amorphous Se-S-As-Si (13 at.% S, 9 at.% As and 8 at.% Si, balance Se) by ML-r2SCAN+D3 (remark: a learned potential made the glass) → formation energy -0.06 eV/atom
Sc3InN in Pm-3m by ML-DFT (r2SCAN) → energy of formation -1.29 eV per atom
NbB (001) on a hexagonal MoTe2 (0001) substrate by ML-r2SCAN+rVV10 with HSE06 band edges (remark: this method failed a lab check) → electron barrier 0.27 eV
potassium metaantimonate (KSbO3) in P63/mmc by ML-hybrid DFT (HSE06) → estimated band gap 3.90 eV
Cu3GeO2(VO4)2 in P21/m by ML-r2SCAN and HSE06 → static permittivity 9.6
Sc3AsO7 in C2221 by ML-DFT (r2SCAN) → mean electron mass 1.52 electron masses
ZrRh2GaSb in P4/nmm by ML-DFT (r2SCAN) → bulk modulus 157 GPa
Ir (111) bonded to ZrSi (210) (FeB structure) by ML-r2SCAN+rVV10 (remark: this method failed a lab check) → work of separation 4.50 J/m²
FeAs2 (101) with a NaLuS2 (10-14) overlayer by ML-r2SCAN+rVV10 with HSE06 band edges → valence offset (film less substrate) -1.38 eV
ScPdRhSn in F-43m by ML-DFT (r2SCAN) → plasma frequency 5.13 eV
NbPtSi on ZnTe(110) by ML-r2SCAN with HSE06 band edges (remark: this method failed a lab check) → electron barrier 1.17 eV
monolayer MoSi2N4 on Os(10-10) by ML-r2SCAN+rVV10 → unrelaxed work of separation 0.54 J/m²